Surrogate-model predictions

A nearest-neighbor Sn(Si)–Liᵢ pair in 4H-silicon carbide (P6₃mc, no. 186) was studied in ML-HSE06 hybrid DFT, where its E_bind for (Sn(Si)–Liᵢ)⁺¹ from Sn(Si)⁰ + Liᵢ⁺¹ (positive = bound) equals 0.17 eV.
A nearest-neighbor Va(Hf)–Va(Hf) pair in m-hafnia was studied in ML-predicted HSE06 hybrid DFT, where its E_bind for Fermi level at the conduction band minimum (positive = bound) equals -1.76 eV.
Within ML-HSE06 hybrid DFT, Ta on Al's site next to interstitial Cr in α-Al2O3 (R-3c) is found to have an E_bind for (Ta(Al)–Crᵢ)⁻² from Ta(Al)⁻² + Crᵢ⁰ (positive = bound) of 2.1 eV.
Within ML-predicted HSE06 hybrid DFT, a nearest-neighbor As(Si)–Cu(Si) pair in alpha-quartz silicon dioxide (P3₂21, no. 154) is found to have an E_bind for (As(Si)–Cu(Si))⁰ from As(Si)⁺¹ + Cu(Si)⁻¹ (positive = bound) of 1.63 eV.